1. Co8TaSe18 (cobalt tantalum selenide) (space group R-3m): ML-r²SCAN bulk resistivity at room temperature 116 μΩ cm
2. (100) FrAs4O6Br surface (space group P-4m2), from the bulk band edges: ML-HSE ionisation energy 6.5 eV
3. LiEuAs (space group Pnma): ML-r²SCAN+rVV10 bulk elastic modulus 46 GPa
4. Zn2InBi5 intermetallic (space group Cm): ML-r²SCAN+rVV10 predicted bandgap 0.0 eV
5. Ca3HfAs2F4 (space group P-3m1): ML-r²SCAN predicted bandgap 0.4 eV
6. (33-1) ordered AgTe0.5S1.5 surface (space group Cc), from the bulk band edges: ML-r²SCAN+rVV10 ionisation energy 5.6 eV
7. HfO2 (hafnium oxide) (space group P21/c), oxygen vacancy diffusion, ion charge: -2, path: the easiest: ML-HSE06 on a learned potential's paths activation barrier for hopping 0.8 eV
8. largely disordered CdZr on a-ZrO2: ML-r²SCAN (remark: a learned potential made the glass) unrelaxed work of separation 3.2 J/m2
9. junction between SrSnO3 and SrZrO3, strained to Ba0.5Pb0.5Zr0.5Ge0.5O3 (001): an ML model of a dielectric-dependent hybrid with spin–orbit coupling (remark: this method failed a lab check) Ev(SrSnO3) - Ev(SrZrO3) -0.2 eV
10. Dy8Hf6Ta3Cr3Cd2 (space group P4/mmm): ML-r²SCAN shear modulus 39 GPa
11. non-crystalline germanium-tellurium-selenium (19 at.% Ge, 76 at.% Te and 5 at.% Se): ML-r²SCAN+rVV10 (remark: a learned potential made the glass) ρ 5.4 g/cm^3
12. amorphous Ge36As3Se54S7: ML-r²SCAN+D3 (remark: a learned potential made the glass) E_form -0.2 eV per atom
13. amorphous Sb12Ga31S57: ML-r²SCAN+D3 (remark: a learned potential made the glass) predicted energy gap excluding band tails 2.1 eV
14. Zr (0001) on CuAl2-structured W2B (101): ML-r²SCAN+rVV10 (remark: this method failed a lab check) separation work 4.9 J/m2
15. Ba4Mg3Rh2 intermetallic (space group R3): ML-r²SCAN bulk elastic modulus 22 GPa
16. SrAg2TeSe (space group P3m1): ML-r²SCAN+rVV10 electron effective mass m* 0.15 mₑ
17. hexagonal WS2 (0001)/cubic AlAs (111)A junction: ML-r²SCAN+rVV10 with HSE06 band edges Ev(WS2) - Ev(AlAs) -0.6 eV
18. Mn5Cr2GaMoPt9 (space group P-3m1): ML-r²SCAN bulk elastic modulus 189 GPa
19. 1L WSSe (Se side down) on a Ni (111) electrode: ML-r²SCAN+rVV10 with HSE06 band edges (remark: this method failed a lab check) n-type Schottky barrier 1.0 eV
20. Nb3Al6NiRu3 intermetallic (space group I4/mmm): ML-PBEsol with spin–orbit coupling bulk resistivity at room temperature 27 μΩ cm
21. Mg2Co intermetallic (space group Fm-3m): ML-r²SCAN shear modulus 34 GPa
22. Sb(0001) on ZrSiO4(101) (zircon structure): ML-r²SCAN+rVV10 with HSE06 band edges n-type Schottky barrier 3.8 eV
23. PdCoO2 on GaN(10-10): ML-r²SCAN with HSE06 band edges (remark: this method failed a lab check) n-type Schottky barrier 1.4 eV
24. Na2Sr5S5O5 (space group Pm): ML-HSE ε∞ 3.5